Approximate values from a learned model for real and hypothetical materials (not calculations):

orthorhombic Ag3NbTe2S2 (Imm2) was studied in ML-r2SCAN+rVV10 (remark: without LO-TO splitting), where its highest zone-center phonon equals 400 cm⁻¹. Within ML-r2SCAN+rVV10, cubic PbGe3Se4 (Pm-3m) (remark: without LO-TO splitting) is found to have a highest zone-center phonon of 149 cm⁻¹. Within ML-r2SCAN+U, Be10Cr2Fe3O15F5 (P-1) (remark: without LO-TO splitting) is found to have a highest zone-center phonon of 1006 cm⁻¹. MnSbAs (P213) was studied in ML-r2SCAN (remark: without LO-TO splitting), where its highest zone-center phonon equals 222 cm⁻¹. rhombohedral BaAl2NiF10 (R3m) was studied in ML-r2SCAN (remark: without LO-TO splitting), where its highest zone-center phonon equals 690 cm⁻¹. Within ML-r2SCAN, tetragonal Y2RuO5 (I4/m) (remark: without LO-TO splitting) is found to have a highest zone-center phonon of 733 cm⁻¹. trigonal BaZnAsO (P-3m1) was studied in ML-r2SCAN (remark: without LO-TO splitting), where its highest zone-center phonon equals 429 cm⁻¹. Within ML-r2SCANh, Be2IBr5 (C2) (remark: without LO-TO splitting) is found to have a highest zone-center phonon of 640 cm⁻¹.